## Ni2Mn3O8 [P63mc], 300 K
ML-r2SCAN+U results
tunnelling percent of conductivity: 1.4

## SnP7 [Pbcm], 300 K
ML-r2SCAN+rVV10 results
tunnelling percent of conductivity: 4.7

## Sr2MgAs2 [Pm], at 300 K
ML-r2SCAN+rVV10 results
tunnelling percent of conductivity: 4.6

## Ga2SbN [I-42d], 300 K
ML-r2SCAN results
tunnelling percent of conductivity: 0.7